Surrogate-model predictions

## Cu6Sn5(110) [C2/c]/NbN(100) [Fm-3m] interface
estimated r²SCAN+rVV10 results
work of separation: 1.4 J/m²